Surrogate-model predictions

Calculations on hexagonal gallium(II) sulfide (0001) on a tetragonal mercuric iodide (001) substrate with ML-estimated r²SCAN+rVV10 yield a work of separation (WoS) of 0.18 J/m².
Calculations on orthorhombic molybdenum diphosphide (010) on a rhombohedral SrNiF$_{6}$(11$\bar{2}$0) substrate with ML-estimated r²SCAN+rVV10 (remark: this method failed a lab check: work of separation) yield a work of separation (WoS) of 1.36 J/m².
With ML-estimated r²SCAN+rVV10, we obtain for cubic BaMoO$_{3}$(100) on an orthorhombic Rb$_{2}$PtS$_{2}$(001) substrate (remark: this method failed a lab check: work of separation) a work of separation (WoS) of 0.47 J/m².
Calculations on half-Heusler lithium zinc nitride (100) on a monoclinic indium tantalate (11$\bar{1}$) substrate with ML-estimated r²SCAN+rVV10 yield a work of separation (WoS) of 1.14 J/m².
Calculations on hexagonal palladium silicide (10$\bar{1}$0) on a cubic TmMg(100) substrate with ML-estimated r²SCAN+rVV10 yield a work of separation (WoS) of 3.53 J/m².
With ML-estimated r²SCAN+rVV10, we obtain for Fm-3m TbTe(100) on Pm-3m MgPd(110) a work of separation (WoS) of 1.26 J/m².
Calculations on tetragonal Ti$_{5}$Se$_{4}$(100) on an orthorhombic calcium sulfate (001) substrate with ML-estimated r²SCAN+rVV10 (remark: this method failed a lab check: work of separation) yield a work of separation (WoS) of 0.31 J/m².
With ML-estimated r²SCAN+rVV10, we obtain for potassium magnesium fluoride (110) with a lithium(110) overlayer (remark: this method failed a lab check: a work of adhesion's change between two substrates) an interfacial cleavage energy of 0.73 J/m².
With ML-estimated r²SCAN+rVV10, we obtain for hexagonal LiPd(10$\bar{1}$0) on a cubic potassium hexachlorostannate (111) substrate (remark: this method failed a lab check: work of separation) a work of separation (WoS) of 1.45 J/m².
Calculations on trigonal SrMg$_{2}$Sb$_{2}$(10$\bar{1}$1) on a cubic lead sulfide (111) substrate with ML-estimated r²SCAN+rVV10 yield a work of separation (WoS) of 0.49 J/m².
Calculations on cubic ScPt(111) on a hexagonal tantalum diboride (0001) substrate with ML-estimated r²SCAN+rVV10 yield a work of separation (WoS) of 3.69 J/m².
With ML-estimated r²SCAN+rVV10, we obtain for orthorhombic titanium monosilicide (001) on a hexagonal zirconium diboride (0001) substrate a work of separation (WoS) of 3.74 J/m².